## orthorhombic scandium molybdate, N_O center
ML-r²SCAN with HSE06 band edges results
remark: further charges may be stable
(1+/0) thermodynamic transition level above the valence band edge: 1.6 eV

## strontium zinc oxide (SrZnO2) [Pnma, orthorhombic], N_O center
ML-HSE06 results
remark: further charges may be stable
(1+/0) thermodynamic transition level above the valence band edge: 0.7 eV

## Sc3RhS6 [F222], Rh on S's site
ML-HSE06 results
remark: further charges may be stable
(1+/0) thermodynamic transition level above the valence band edge: 1.0 eV

## Na8Li4W2SO15 [P-3m1, trigonal], H_i center
ML-r²SCAN with HSE06 band edges results
remark: further charges may be stable
(1+/0) thermodynamic transition level above the valence band edge: 3.2 eV

## wadeite (K2ZrSi3O9), Al_Zr center
ML-r²SCAN with HSE06 band edges results
remark: further charges may be stable
(1+/0) thermodynamic transition level above the valence band edge: 1.0 eV

## yttrium pentaphosphate (YP5O14) [C2/c, monoclinic], S_O center
ML-DD-RSH-CAM results
remark: further charges may be stable
(1+/0) thermodynamic transition level above the valence band edge: 3.4 eV

## Lu2WO6 [P2/c, monoclinic], Cl_O center
ML-HSE06 results
remark: further charges may be stable
(1+/0) thermodynamic transition level above the valence band edge: 3.8 eV

## copper(II) gallate (CuGa2O4) [P21/c, monoclinic], O_i center
ML-HSE06 results
remark: further charges may be stable
(1+/0) thermodynamic transition level above the valence band edge: 0.8 eV

## YCuSe2 [C2/m], Zr on Y's site
ML-HSE06 results
remark: further charges may be stable
(1+/0) thermodynamic transition level above the valence band edge: 1.3 eV

## Rh2O3(II)-type gallium oxide, F_O center
ML-r²SCAN with HSE06 band edges results
remark: further charges may be stable
(1+/0) thermodynamic transition level above the valence band edge: 4.3 eV

## Li6Mn3Si3GeO20 [P-1, triclinic], Mn_O center
ML-HSE06 results
remark: further charges may be stable
(1+/0) thermodynamic transition level above the valence band edge: 2.0 eV

## V2Te3Pd3O14 [C2/m], O vacancy
ML-DD-RSH-CAM results
remark: further charges may be stable
(1+/0) thermodynamic transition level above the valence band edge: 1.7 eV